triclinic S$_{26}$H$_{22}$Ni$_{3}$N$_{8}$O$_{10}$ (P$\bar{1}$) was studied in ML-r2SCAN+rVV10, where its predicted band gap volume deformation potential equals 1.0 eV.